All values below are estimates from a machine-learned model of what the named method would give, not calculations or measurements. Some random noise has been added.

Using estimated r2SCAN, we find that the interface segregation energy (referenced to the dopant inside the semiconductor, negative if the best interface site attracts it) for the Fe_i defect located at the Si(111)/V3Pd boundary (remark: an idealized interface) is -2.63 eV.
Using estimated r2SCAN+rVV10, we find that the interfacial work of separation for monazite-type LaPO4(010) coated with Rh(111), with Cl at an areal density of 5.8 nm^-2 at the boundary (remark: this method failed a lab check: a work of adhesion's change between two substrates) is about 0.40 J/m².
Q: What is the estimated HSE06 defect-defect binding energy for substitutional Si on the O site immediately neighbouring a single Sb atom replacing Zn in wurtzite ZnO (remark: all defects neutral)? A: 2.51 eV.
This section concerns an overlayer of Cu(111) on WO3(010) (monoclinic tungsten trioxide structure) with H at 2.7 atoms per nm² at the buried interface (remark: this method failed a lab check: a work of adhesion's change between two substrates), whose relaxed work of separation (impurity left on the energetically preferred surface) in estimated r2SCAN+rVV10 is about 0.8 J/m².
If you need the neutral-state binding energy for S occupying one Ge site as a nearest neighbour of an interstitial O atom in Ge (Fd-3m), estimated HSE06 gives 0.93 eV.
This section concerns the Mo(110)/N-ended Ta2N(11-21) (ε-Fe2N structure) interface with 4.9 atoms of Cl per square nanometre (remark: not checked against measurements), whose relaxed separation energy per unit area in estimated r2SCAN is about 0.1 J/m².
The estimated r2SCAN+rVV10 value of the work of separation (relaxed separated slabs minus the joined interface, per unit area, with the impurity on its preferred side) for an interface holding 8.8 O atoms per square nanometre between Pt(111) and IrO2(110) (rutile structure) (remark: this method has passed no lab check, and failed one on pairs that react) is about 1.99 J/m2.
Method: estimated HSE06; property: binding energy (energy released when two neutral defects form a neutral pair); structure: SiGe, ordered as zinc blende (the real alloy is random) containing substitutional Ca on the Ge site and a single Sb atom replacing Si as nearest neighbours; value: 1.8 eV.
Our estimated r2SCAN+rVV10 estimate of the film-substrate work of separation (including relaxation, with the impurity remaining on the surface where it is more stable) for Sb(0001) in contact with Ta-ended ε-Fe2N-type Ta2N(0001) across an interface containing 1.44 ML of N (remark: this method has passed no lab check, and failed one on pairs that react) is 0.55 J/m2.
Within the estimated r2SCAN approximation, the segregation energy per dopant atom for the Mo interstitial located at the Si(001)/LaZn4 (relaxed from COD 2018489) boundary (remark: an idealized interface) takes the value -2.4 eV.
In the case of the nearest-neighbour pair of Zn on the Si sublattice and an extra Cr atom between lattice sites in silicon, the defect binding energy (pair and separate parts all uncharged, positive means bound) from estimated HSE06 is 2.3 eV.
This section concerns Ir(111) on rock salt-type TaN(001) with 7.3e14 atoms/cm² of F between them (remark: this method has passed no lab check, and failed one on pairs that react), whose relaxed work of separation in estimated r2SCAN+rVV10 is about 1.14 J/m².
We consider an extra Ag atom between lattice sites directly beside a single Hf atom replacing Ga in GaAs, for which the estimated HSE06 pair binding energy (neutral charge states, negative if unbound) is about 0.8 eV.
Within the estimated HSE06 approximation, the neutral-state binding energy for SiGe (F-43m) containing a single Cr interstitial and interstitial Ni as nearest neighbours takes the value 0.57 eV.
Entry for the first-neighbour pair formed by the Li interstitial and a single Ru interstitial in silicon: estimated HSE06 neutral binding energy (referenced to the two isolated neutral defects, positive if pairing is favoured) = 0.8 eV.
